Estimates, from a fitted model

Columns: ML-estimated C_11 [GPa]; ML-estimated formation enthalpy [eV/atom]; ML-estimated modulus of elasticity [GPa]; ML-estimated θ_D [K]
Be4O | 340 -0.9 300 1189
Nb0.2Mo0.8 | 410 -0.07 290 423
Si2HgS5 | 38 -0.69 30 200
PrV | 79 0.08 49 182
Pb3BaNb2O9 | 120 -2.3 100 277
AgI0.06Br0.94 | 53 -0.50 24 146
NbP0.874As0.076 | 330 -1.0 280 539
Ba6Al3As6P | 72 -1.1 59 226
Ta0.59Mn0.41 [Im-3m] | 340 -0.12 260 326
GdB2Ir2C | 330 -0.60 220 349
Zr0.95Au0.05 | 130 -0.11 79 225
W3O7 | 410 -2.1 270 423
Mg0.92In0.08 | 64 -0.05 51 343
Cu0.87Ag0.13 | 170 0.02 120 313
Zn3Cr5 [I4/mcm] | 200 -0.01 170 438
SmSb5Pt | 130 -0.61 90 223
CuCo2 | 250 0.06 180 413
Mn1.425Fe1.425O4 | 270 -1.9 170 517
LaRu4Sn12 | 170 -0.29 120 258
Co0.9Pt0.1 | 280 -0.05 230 405
LaHf2In2Cu4 | 150 -0.31 120 250
LaPS4 | 70 -1.3 49 269
Pd0.94Ir0.06 | 250 0.03 140 275
Cu0.01Ni0.99TiO3 | 330 -2.5 230 599
Cu1.92O0.99N0.0846C0.0054 | 120 -0.52 30 197
SrMg(CO3)2 | 190 -2.4 100 492
Ca3P2 | 80 -1.3 64 364
Si2Bi2Te3O13 | 120 -1.7 90 317
In4Hf3 | 170 -0.31 140 238
Co5Sn3 | 250 -0.08 180 348
KBaF3 | 77 -3.7 49 281
Ce3Ga2 [R-3] | 68 -0.56 58 186